At the ML-r2SCAN level, CdAlNaRbF9 (C222_1, no. 20) shows a cohesive energy of the solid of 3.79 eV per atom.